Estimates for ideal, clean interfaces

ML-r2SCAN+rVV10 gives LuIr2(111) covered by YNi2(111) a work of interfacial separation of 5.2 J m-2.

ML-r2SCAN+rVV10 gives Zr3Si(110) covered by Co2FeAl(110) a work of interfacial separation of 3.7 J m-2.

ML-r2SCAN+rVV10 gives Ru(0001) covered by PtTe2(0001) a work of interfacial separation of 2.1 J m-2.

ML-r2SCAN+rVV10 gives Bi2O2Te(103) covered by AgAlS2(101) a work of interfacial separation of 0.8 J m-2.

ML-r2SCAN+rVV10 predicts that SrTa2O6(100) covered by AlGaAs2(100) [zincblende (110)] has a work of interfacial separation of 1.5 J m-2.

ML-r2SCAN+rVV10 gives P4/mmm Ca3BN3(110) on I41/a CaMoO4(001) a work of interfacial separation of 1 J m-2.

ML-r2SCAN+rVV10 gives SiO2(100) [I-42d] covered by LiRhO2(10-14) a work of interfacial separation of 1.3 J m-2.

ML-r2SCAN+rVV10 predicts that the ThO2(111)–CuAu(101) interface (remark: this method failed a lab check: a work of adhesion's change between two substrates) has a work of separation (WoS) of 0.8 J m-2.

ML-r2SCAN+rVV10 gives Fm-3m ThN(100) on Pnma GdGaO3(001) (remark: this method failed a lab check: work of separation) a work of interfacial separation of 2.1 J m-2.

ML-r2SCAN+rVV10 gives MoSe2(0001) covered by KrF2(112) a work of interfacial separation of 0.3 J m-2.

ML-r2SCAN+rVV10 gives the Ti-terminated Ti5Si3(10−11)–Li(110) interface (remark: this method has passed no lab check, and failed one on pairs that react) a work of separation (WoS) of 1.9 J m-2.

ML-r2SCAN+rVV10 gives HfMo2(110) covered by Pt3Ge(112) a work of interfacial separation of 5.8 J m-2.

ML-r2SCAN+rVV10 gives Pmmn Ag3Sn(100) on 4H SiC(10-10) (remark: this method failed a lab check: work of separation) a work of interfacial separation of 2.2 J m-2.

ML-r2SCAN+rVV10 gives MoC(11-20) covered by Hf(10-10) a work of interfacial separation of 5.7 J m-2.

ML-r2SCAN+rVV10 gives tetragonal GeO2(100) covered by Ni2Si(100) (remark: this method failed a lab check: work of separation) a work of interfacial separation of 1.1 J m-2.

ML-r2SCAN+rVV10 predicts that PdGa(110) covered by Pd(111) has a work of interfacial separation of 3.9 J m-2.

ML-r2SCAN+rVV10 gives Dy2O3(110) covered by Cr(100) (remark: this method failed a lab check: work of separation) a work of interfacial separation of 1.9 J m-2.

ML-r2SCAN+rVV10 gives the SnO2(110)–AgMg(110) interface (remark: this method failed a lab check: a work of adhesion's change between two substrates) a work of separation (WoS) of 2 J m-2.

ML-r2SCAN+rVV10 predicts that Pt2Si(112) covered by Pt3Si(10-1) has a work of interfacial separation of 3.1 J m-2.

ML-r2SCAN+rVV10 gives Rb2Te(111) covered by NbAs(101) (remark: this method failed a lab check: work of separation) a work of interfacial separation of 0.3 J m-2.

ML-r2SCAN+rVV10 predicts that P6/mmm HfB2(0001) on 4H SiC(0001)A (remark: this method failed a lab check: work of separation) has a work of interfacial separation of 5.4 J m-2.

ML-r2SCAN+rVV10 predicts that NbAu2(10-10) covered by CrB4(100) has a work of interfacial separation of 5.7 J m-2.

ML-r2SCAN+rVV10 gives SrAl4O7(110) covered by cubic C(111) a work of interfacial separation of 1.8 J m-2.

ML-r2SCAN+rVV10 gives CaNb2O4(010) covered by MoSe2(0001) a work of interfacial separation of 1 J m-2.